Estimates, from a fitted model

Columns: ML-estimated specific electrical resistance [μΩ cm]; ML-estimated Debye characteristic temperature [K]; ML-estimated room-temperature thermal conductivity [W/(cm K)]; ML-estimated bulk modulus [GPa]; ML-estimated enthalpy of formation [eV atom⁻¹]
Gd3B4In4: 46.7 286 0.200 90 -0.48
NaSn2P2: 164 253 0.062 42 -0.31
cubic V2.88S0.12Ge (Pm-3n): 116 483 0.107 170 -0.43
Zr4Mn2O: 160 307 0.0352 140 -0.95
hexagonal Cr2SnC (P63/mmc): 67 375 0.153 150 -0.08
NdSi0.88Ru1.12: 77 278 0.137 90 -0.77
ErSi2Rh3: 49.0 425 0.198 190 -1.07
CoTe0.708S1.062: 122 347 0.075 90 -0.41
Tb2Al6NiGe4: 44.3 359 0.198 80 -0.54
TlNi1.8Pd0.2S2: 76 192 0.104 49 -0.39
Sc6Pt7Sn16: 61 244 0.140 110 -0.76
Ti0.71Mg0.29N: 67 885 0.211 240 -1.70
MgSn: 12.6 224 0.61 41 -0.20
LuInPd2: 25.0 231 0.317 120 -0.86
Li2Ni: 10.8 347 0.72 40 -0.02
Li0.3Na0.7: 8.7 186 0.86 7.8 -0.01